Predictions of a model fitted to DFT for real and hypothetical materials (not calculations).

crystal & symmetry & functional & G [GPa] \\
\hline
BaSnS$_3$ & No. 221 & ML-r2SCAN & 38.7 \\
Y$_5$Pd$_6$Al & No. 71 & ML-r2SCAN & 26.5 \\